Predictions of a model fitted to DFT for known or invented materials (not simulated directly):

ML-DFT-r2SCAN run on hexagonal La3Y2Al6Pd8Au (space group P-6, #174) finished: predicted bandgap energy = 0.0 eV
ML-DFT-HSE06 run on rhombohedral Ag3BO3 (space group R-3c, #167), Sn substituting for B (Sn_B) (remark: further charges may be stable) finished: (0/−) thermodynamic transition level above the valence band edge = 1.6 eV
ML-DFT-r2SCAN run on orthorhombic Ir3W intermetallic (space group Immm, #71), (112) slab finished: work function Φ = 5.3 eV
ML-DFT-r2SCAN run on a-ZnO–Al2O3–SnO2–Ga2O3 (73.9 mol% ZnO, 8 mol% Al2O3, 12.5 mol% SnO2, 5.7 mol% Ga2O3) (remark: a learned potential made the glass) finished: static dielectric constant = 12
ML-DFT-r2SCAN run on Lu3Co2Cd (space group P4/mmm), (110) surface finished: work function Φ = 3.8 eV
ML-DFT-r2SCAN run on Hf6Pd7Zn16 (space group Fm-3m), Zn and Pd on each other's sites, charge: 0 finished: close anti-site pair energy = 0.3 eV
ML-r2SCAN+rVV10 run on monoclinic ScTaO4(010) covered by tetragonal Hf2Ge(211) (remark: this method failed a lab check) finished: work of separation per unit area = 1.7 J m-2
ML-r2SCAN with hybrid band edges run on amorphous HfO2 on monolayer WS2 (remark: a learned potential made the glass; this method failed a lab check) finished: conduction band offset (HfO2 relative to WS2) = 1.9 eV
ML-DFT-r2SCAN run on tetragonal Ba4Nd2Cu2O9 (barium neodymium copper oxide) (space group P-4n2, #118) (remark: 4f levels left out) finished: predicted bandgap energy = 1.2 eV
ML-HSEsol run on K2LiMg3Ga3Se9 (space group Cmcm) finished: ε_inf = 4.8
ML-r2SCAN+U run on orthorhombic CaMg2VF8 (calcium magnesium vanadium fluoride) (space group Cmmm, #65), 300 K finished: isotopically pure lattice thermal conductivity = 9 W m-1 K-1
ML-DFT-r2SCAN run on CdIr–a-ZrO2 interface (remark: a learned potential made the glass; this method failed a lab check) finished: effective work function of the metal on the dielectric = 4.0 eV
ML-r2SCAN with HSE06 band edges run on Li6La2GdSc3F24 (space group C2/m), Li vacancy, in the growth that favours it most (remark: further charges may be stable) finished: formation energy with the Fermi level at midgap = -1.0 eV
ML-r2SCAN with HSE06's shift run on a-SiO2-HfO2 (molar ratio 67:33) (remark: a learned potential made the glass; this method failed a lab check) finished: predicted optical gap E_opt from Tauc extrapolation = 6.2 eV
ML-r2SCAN+rVV10 run on rhombohedral In3Ag4BiCl16 (indium silver bismuth chloride) (space group R3, #146), (0001) slab finished: valence band maximum below the vacuum level = 7.1 eV
ML-DFT-r2SCAN run on tetragonal Sc2RuIn intermetallic (space group P4/mmm, #123) finished: intrinsic resistivity at 300 K = 13 μΩ cm